ML estimates for real and hypothetical materials (not simulated directly):

Task: estimate the ML-HSE06 result for Al7Ag16LaB8O32 in I-4.
Answer: estimated VBM–CBM gap 2.00 eV

Q: What does ML-r²SCAN+rVV10 with HSE06 band edges give for C_O in PdN2O6 in P21/c (remark: further charges may be stable)?
A: The charge-state transition level (0/1+) referenced to the VBM is 0.70 eV.

Task: estimate the ML-r²SCAN+rVV10 result for paired Sb-on-Co and Co-on-Sb antisites in CoBaSb2 in Cmcm (charge: 0).
Answer: formation energy of a pair of neighbouring anti-site defects 2.22 eV

Q: What does ML-r²SCAN and HSE06 give for Sr3Cu3Nb4O16 in P21/c?
A: The low-frequency dielectric constant is 48.2.